Approximate values from a learned model for known or invented materials:

ML-r²SCAN predicts that Sc<sub>3</sub>Pa<sub>2</sub>AsS<sub>9</sub> (Pnma, #62) has a direction-averaged phonon thermal conductivity of the isotopically pure crystal at room temperature from the Boltzmann transport equation with r2SCAN of 1.86 W/(m K). ML-HSE predicts that As on S's site in CaLaGa3S7 (P21) (remark: further charges may be stable) has a (0/-1) acceptor level above the valence band of 1.07 eV.